| Formula | Space group | Method | Size of the spin polarisation at Fermi level [%] |
|---|---|---|---|
| Ti8CoSi8Ru3 | I4/m, No. 87 | ML-r²SCAN | 0.5 |
| Sc3U8RuO20 | Pmm2, No. 25 | ML-r²SCAN+U | 97.4 |